Surrogate-model predictions

## rhombohedral NiS(02-21)/α-Pt<sub>2</sub>Si(101) junction
ML-predicted r2SCAN+rVV10 results
work of separation: 1.71 J/m²

## Li(110) on MgWO4(−111) (wolframite structure)
ML-predicted r2SCAN+rVV10 results
remark: this method failed a lab check: a work of adhesion's change between two substrates
work of separation: 1.68 J/m²

## hexagonal NbSi<sub>2</sub>(0001)/rhombohedral Ba<sub>3</sub>As<sub>2</sub>O<sub>8</sub>(0001) junction
ML-predicted r2SCAN+rVV10 results
remark: this method failed a lab check: work of separation
work of separation: 0.62 J/m²

## Cr(110) on Ti-ended Ti2SC(0001) (211 MAX structure)
ML-predicted r2SCAN+rVV10 results
remark: this method has passed no lab check, and failed one on pairs that react
work of separation: 4.15 J/m²

## cubic V<sub>3</sub>Sb(111)/hexagonal Ru(0001) junction
ML-predicted r2SCAN+rVV10 results
work of separation: 5.17 J/m²

## hexagonal ScB<sub>2</sub>(10-11)/cubic SrPd<sub>2</sub>(110) junction
ML-predicted r2SCAN+rVV10 results
work of separation: 2.72 J/m²

## tetragonal Sr<sub>4</sub>P<sub>2</sub>O(001)/scheelite-type SrZnF<sub>4</sub>(001) junction
ML-predicted r2SCAN+rVV10 results
work of separation: 0.88 J/m²

## monoclinic MoO<sub>2</sub>(010)/hexagonal perovskite Ba<sub>5</sub>Nb<sub>4</sub>O<sub>15</sub>(0001) junction
ML-predicted r2SCAN+rVV10 results
remark: this method failed a lab check: work of separation
work of separation: 0.65 J/m²

## hexagonal InGaO<sub>3</sub>(0001)/tetragonal BaMoO<sub>4</sub>(001) junction
ML-predicted r2SCAN+rVV10 results
work of separation: 0.54 J/m²

## P6/mmm TaB2(0001) on P-3m1 ZrSe2(0001)
ML-predicted r2SCAN+rVV10 results
remark: this method failed a lab check: work of separation
work of separation: 1.7 J/m²

## cubic SnTe(100)/tetragonal ZnF<sub>2</sub>(110) junction
ML-predicted r2SCAN+rVV10 results
work of separation: 0.41 J/m²

## tetragonal NbP(001)/anti-Ruddlesden–Popper Ca<sub>4</sub>Bi<sub>2</sub>O(001) junction
ML-predicted r2SCAN+rVV10 results
remark: this method failed a lab check: work of separation
work of separation: 1.75 J/m²

## trigonal CaCd<sub>2</sub>As<sub>2</sub>(0001)/hexagonal BN(0001) junction
ML-predicted r2SCAN+rVV10 results
work of separation: 0.35 J/m²

## P-3m1 PtSe2(0001) on Pm-3m VRh3(100)
ML-predicted r2SCAN+rVV10 results
work of separation: 2.26 J/m²

## fcc Th(100)/orthorhombic MgGeN<sub>2</sub>(100) junction
ML-predicted r2SCAN+rVV10 results
remark: this method failed a lab check: work of separation
work of separation: 2.42 J/m²

## P-62m Pd2Ge(11-21) on Pm-3m TaIr3(111)
ML-predicted r2SCAN+rVV10 results
work of separation: 3.73 J/m²